Estimated by a model fitted to DFT

P-3m1 CaMg2Sb2(0001) on R-3m Ba2PCl(0001) | ML-predicted r2SCAN+rVV10 | work of separation: 0.46 J m⁻²